{"formula": "ZrCo2B2", "sg": "I4/mmm", "xc": "ML-DFT-r2SCAN", "plasma energy in r2SCAN [eV]": 5.3}
{"formula": "CuZn(110)–LaGaO3(120) interface", "xc": "ML-r2SCAN+rVV10 with HSE06 band edges", "electron barrier [eV]": 2.4}
{"formula": "NbZr4TiSi4", "sg": "P4/m", "case": "(120) surface", "xc": "an ML model of the study of adsorption in HSE06+D4 (starting from r2SCAN's structures)", "adsorption energy of OH by HSE06+D4 [eV]": -2.6}
{"formula": "sodium magnesium oxide Na2MgO2", "sg": "#72", "xc": "ML-r2SCAN+rVV10", "hole mass [m_e]": 4}